Machine-learning estimates, not calculations

formula, theory, remark, interface separation energy [J m-2]
Al (001) on NiGe (111), ML-estimated r2SCAN+rVV10, "this method has passed no lab check, and failed one on pairs that react", 2.1